These calculated values have been blurred a little, so none is exact

At the approximate HSE06 level, the first-neighbour pair formed by a single Ge atom replacing Al and La occupying one Al site in α-Al2O3 (space group R-3c) shows a transition level above valence band (+2/+1) of -0.17 eV.

At the approximate HSE06 level, Zn on the Sn site next to an extra, interstitial H atom in rutile SnO2 (space group P42/mnm) shows a position of the 0/-1 level above the VBM of 0.84 eV.

According to approximate HSE06, one B atom in place of a host Al atom directly beside one Li atom in place of a host Al atom in wurtzite AlN (space group P63mc) has an energy lowering upon pairing, B_Al(0) + Li_Al(-1) → B_Al–Li_Al(-1) of 0.54 eV.

At the approximate HSE06 level, N atom at an interstitial site [0] in SiC (space group F-43m) (3C, unpaired electrons: 1) shows a rate-limiting migration barrier (in all three dimensions) of 2.22 eV.

At the approximate HSE06 level, the 1NN complex of a vacant Ge site with the F interstitial in zinc-blende SiGe (space group F-43m) (an ordered alloy) (remark: v_Ge–F_i(+1) can rearrange into a lower defect; v_Ge–F_i can rearrange into a lower defect) shows an energy of the +1/-1 transition above the valence band top of 0.19 eV.

At the approximate HSE06 level, diffusing Pd interstitials carrying total charge +2 in HfSiO4 (space group I41/amd) (zircon-type) shows an energy barrier for diffusion (excluding formation) (along [0 0 1]) of 0.98 eV.

At the approximate HSE06 level, substitutional tellurium on the arsenic sublattice beside silicon on the arsenic site in zinc-blende GaAs shows a binding energy for E_F pinned at the valence band's top of 0.15 eV.

At the approximate r2SCAN level, interstitial Be atoms [+2] in BN (space group P63/mmc) (hexagonal) shows an energy barrier for diffusion (excluding formation) (within the (0 0 1) plane) of 0.25 eV.

At the approximate HSE06 level, a nearest-neighbor pair of a vacancy on the O site and S in place of one O atom in β-Ga2O3 (space group C2/m) (remark: S_O–v_O(+6) may not be converged; the host may rearrange around S_O–v_O(+6); S_O(+4) may not be converged; the host may rearrange around S_O(+4)) shows a binding energy of the pair in charge state +6 of -1.65 eV.

At the approximate HSE06 level, a nearest-neighbor pair of Si in place of one Hf atom and a Ga atom occupying a Hf site in HfZrO4 (space group Pc) (an ordered alloy) (remark: the host may rearrange around Ga_Hf–Si_Hf(+1)) shows a thermodynamic +1/0 level above the valence band of 0.57 eV.

At the approximate HSE06 level, substitutional Sn on the Zn site and a single Sn atom replacing Zn side by side in wurtzite ZnO (space group P63mc) shows a neutral complex dissociation energy of -0.3 eV.

At the approximate HSE06 level, Te on Si's site next to interstitial F in c-Si shows a +1/0 ionization level above the VBM of 0.75 eV.